{"compound": "C2H4N4O3S", "space_group": "P21/c", "system": "(1 1 -2) facet", "method": "ML-r2SCAN+rVV10", "ionization potential [eV]": 7.01}
{"compound": "LiMgVO4", "space_group": "Cmcm", "system": "(0 1 0) facet", "method": "ML-LDA", "ionization potential [eV]": 8.08}